Approximate values: calculated results with some random noise added.

[approximate PBE0] The (0/-1) thermodynamic transition level above the valence band edge for a B monovacancy in h-boron nitride (P6<sub>3</sub>/mmc) (remark: v_B can rearrange into a lower defect) is 1.85 eV.
The approximate r2SCAN meta-GGA result for the ΔE<sub>seg</sub> (bulk Ge → interface) of In_Ge or In_Si at the Ge/Si(111) interface (1.95×10¹⁴ cm⁻²) is 0.1 eV.
According to approximate HSE06 hybrid DFT, the metastable (+1/0) thermodynamic transition level below the conduction band edge for a complex of a substitutional Si impurity at the Ga site and the O self-interstitial in InGaZnO<sub>4</sub> (indium gallium zinc oxide) (P2/m, modeled as an ordered alloy) equals 0.4 eV.
[approximate HSE06 hybrid DFT] The (+1/0) thermodynamic transition level below the conduction band edge for a complex of a substitutional Sc impurity at the Al site and the N self-interstitial in wurtzite aluminium nitride (P6<sub>3</sub>mc) is 3.86 eV.
Checked the approximate r2SCAN meta-GGA vacancy formation energy for diffusion of Mo-site vanadium via Mo vacancies in bcc molybdenum and got 3.16 eV.
Using approximate r2SCAN+rVV10 with HSE06 band edges, we find that the CBO (top layer relative to the bottom layer) for MoTeS on CdI2 is about -0.74 eV.
The entry for Ti on Hf's site in monoclinic HfO2 (P21/c) records the approximate PBE0 (+1/0) thermodynamic transition level above the valence band edge as 0.95 eV.
For a system consisting of a complex of a substitutional Si impurity at the Hf site and the O self-interstitial in monoclinic hafnium(IV) oxide (P2<sub>1</sub>/c), the approximate HSE06 hybrid DFT (0/-2) thermodynamic transition level below the conduction band edge is about 3.10 eV.
The p-type Schottky barrier that approximate r2SCAN+rVV10 with HSE06 band edges assigns to 413 MAX phase AlTi<sub>4</sub>N<sub>3</sub> (0001)/orthorhombic perovskite NdRhO<sub>3</sub> (100) (remark: this method failed a lab check: a barrier's change between two metals on one substrate; 4f levels left out) is about 1.5 eV.
The approximate r2SCAN meta-GGA minimum segregation energy for Al-doped W at 400 K is -0.70 eV.
